A fitted model's guesses for known or invented materials (not calculations):

amorphous SiO2/HfO2 with an oxide layer of 50% Eu and 50% Sn | ML-r2SCAN (remark: a learned potential made the glass; this method failed a lab check; the HfO2 is largely crystalline) | threshold voltage shift: -0.243 V